However they are worded, all statements below give machine-learned estimates of the named method's results, not calculations or measurements. Some random noise has been added.

Note that the ML-r2SCAN+rVV10 relaxed adhesion energy (work per area to split the interface, minimized over which surface keeps the impurity) for Ta-terminated aluminium diboride-structured TaB$_{2}$ (0001) covered first with O at a dose of 7.6e14 cm^-2 and then with Cu (001) (remark: this method has passed no lab check, and failed one on pairs that react) is about 2.2 J m-2.
The ML-hybrid DFT (HSE06) binding energy (positive if they attract) (between neutral defects) for interstitial Cu next to interstitial Cu in diamond-cubic Ge (Fd-3m) is 0.40 eV.
Within ML-hybrid DFT (HSE06), the Eb for neutral defects (positive means attraction) for the Si_O–Clᵢ center in anatase TiO₂ (I4₁/amd) comes to 3.15 eV.
Here the film-substrate work of separation (including relaxation, with the impurity remaining on the surface where it is more stable) for Co (0001) deposited over 11.6 atoms/nm² of C on ZrO$_{2}$ (001) (tetragonal zirconia type) (remark: this method failed a lab check: a work of adhesion's change between two substrates) is given by ML-r2SCAN+rVV10 as 0.5 J m-2.
Within ML-DFT (r2SCAN), the dopant segregation energy for the Zn-on-Si substitution at the SiGe (110) face beneath a layer of TaC (remark: an idealized interface) comes to -0.20 eV.
For the pair binding energy (neutral defects, energy cost of separating the pair) of interstitial Al next to interstitial Na in cubic BAs (F-43m), ML-hybrid DFT (HSE06) yields 1.08 eV.
In the ML-DFT (r2SCAN) description of interstitial B at the buried interface of Hf$_{0.7}$Al$_{0.3}$O$_{1.59}$N$_{0.18}$-covered SiGe (001) (remark: an idealized interface; a learned potential made the glass), the bulk-to-interface segregation energy is -1.7 eV.
Within the ML-r2SCAN+rVV10 approximation, the impurity-modified work of separation for Pt (001) deposited over 0.23 ML of F on X1 oxyorthosilicate-structured La$_{2}$SiO$_{5}$ (100) (remark: this method failed a lab check: a work of adhesion's change between two substrates) takes the value 1.04 J m-2.
Within ML-hybrid DFT (HSE06), the binding energy of the complex for neutral defects (> 0 is attractive) for a Br dopant on an O site complexed with a Mn dopant on a La site in hexagonal La2O3 comes to 0.82 eV.
For reference, the ML-hybrid DFT (HSE06) binding energy of the complex for neutral defects (energy cost of separating the pair) for antimony replacing silicon next to cobalt in an interstitial position in zinc-blende SiGe (ordered alloy structure) is 0.60 eV.
